# Surrogate-model predictions for materials that may not exist (not first-principles results)

Calculations on a (0001) slab of Li6Al2Si (lithium aluminum silicide) (P-3m1, no. 164) with ML-r2SCAN meta-GGA yield an electron work function of 2.7 eV. With ML-r2SCAN meta-GGA, we obtain for InSiSe3 (P-31m) (remark: without LO-TO splitting) a highest-frequency Γ mode without LO–TO splitting of 531 cm⁻¹. With ML-r2SCAN+rVV10, we obtain for Ge2H5BrZn (Pbca) an average electron effective mass of 0.7 m_e. With ML-r2SCAN meta-GGA, we obtain for IrPd4Pt19Cu8 intermetallic (Cmmm, no. 65) a bulk modulus B of 235 GPa. With ML-r2SCAN meta-GGA, we obtain for Au6ZrFe intermetallic (P4/mmm, no. 123) an estimated VBM–CBM gap of 0.0 eV. Calculations on interstitial Cu in Mg2AsN3 (Cmc21) with an ML model of the study of a defect (r2SCAN, against HSE06's band edges) (remark: further charges may be stable) yield a defect formation enthalpy at mid-gap E_F under the growth conditions most favourable to the defect of 3.7 eV. Calculations on Ca3Zn9Ge2 (calcium zinc germanide) (Immm, no. 71) with ML-r2SCAN meta-GGA yield a formation enthalpy of -0.3 eV/atom. With ML-r2SCAN+rVV10, we obtain for amorphous Bi60W29Si11 oxide (remark: a learned potential made the glass) a mass density ρ_m of 7.3 g/cc. With ML-r2SCAN+U, we obtain for a V_O^{×} center in Ni2O(SeO4) (I4_1/amd, no. 141) (O-rich) a formation enthalpy of 1.4 eV. Calculations on a W_Sb center in Ag3SbSe2S2 (C2, no. 5) with ML-DD-RSH-CAM (remark: further charges may be stable) yield a (+/0) CTL above the VBM of 1.1 eV. Calculations on MgCdNi2O4 (Immm) with ML-r2SCAN+U (remark: without LO-TO splitting) yield a highest-frequency Γ mode without LO–TO splitting of 551 cm⁻¹. With ML-r2SCAN meta-GGA, we obtain for Na3AgS2 (sodium silver sulfide) (R-3c, no. 167) (remark: without LO-TO splitting) a highest-frequency Γ mode without LO–TO splitting of 347 cm⁻¹. Calculations on the Mo(Re) alloy at 500 K with ML-r2SCAN meta-GGA yield a grain boundary segregation free energy of -0.3 eV. With ML-r2SCAN with HSE06 band edges, we obtain for a S_P center in SrSi7P10 (P1, no. 1) (in the growth that favours it most) (remark: further charges may be stable) a defect formation energy E^f for a mid-gap Fermi level of 0.3 eV. With ML-r2SCAN meta-GGA, we obtain for a dilute Al solute in Y (P63/mmc) a solution energy relative to the elemental solute of -0.7 eV. With ML-HSE06, on the structure from r2SCAN, we obtain for TiZr9O20 (titanium zirconium oxide) (C2/m, no. 12) an ε_∞ (HSE06) of 4.7.